Compound  Space group  Theory  Result
B2 Ca1 O6 Sr2  #12  ML-r2SCAN  strongest infrared line 1246 cm-1
Cs1 Li4 Na1 Sb2  #25  ML-r2SCAN+rVV10 shifted to the HSE06 gap  birefringence at long wavelengths 0.07
La1 Lu2 O6 Y1  #166  ML-r2SCAN shifted to the HSE06 gap  refractive index at 589 nm 2.0
Ag4 F13 Ge3 Yb1  #4  ML-r2SCAN  net magnetic moment 0.01 μB per atom